Estimates for ideal, clean interfaces

When Cmcm AgCuS (100) on Fm-3m Li3Sb (111) is calculated with surrogate r²SCAN+rVV10, the work of separation is 0.7 J m-2.
When F-43m SiGe(110) on I41/amd BaCu2O2(100) is calculated with surrogate r²SCAN+rVV10, the work of separation is 0.89 J m-2.
We ran surrogate r²SCAN+rVV10 on Cmmm Ta5B6 (010) on Pbca HfO2 (010) (remark: this method failed a lab check: work of separation) and found that its work of separation is 2.28 J m-2.
We ran surrogate r²SCAN+rVV10 on Cmcm V2B3 (010) on Fm-3m Li3Sb (100) (remark: this method failed a lab check: work of separation) and found that its work of separation is 2.13 J m-2.
We ran surrogate r²SCAN+rVV10 on Fm-3m Co2MnSn (100) on I4/mmm Ca4P2O (001) (remark: this method failed a lab check: work of separation) and found that its work of separation is 1.93 J m-2.
We ran surrogate r²SCAN+rVV10 on I4/mmm La2BiO2 (103) on R3m NiS (10-11) and found that its work of separation is 1.2 J m-2.
When Fm-3m Al (100) on I4_1/a BaMoO4 (001) is calculated with surrogate r²SCAN+rVV10 (remark: this method failed a lab check: work of separation), the work of separation is 0.71 J m-2.
When Fm-3m HfN (100) on P6_3/mmc Tb (0001) is calculated with surrogate r²SCAN+rVV10, the work of separation is 2.62 J m-2.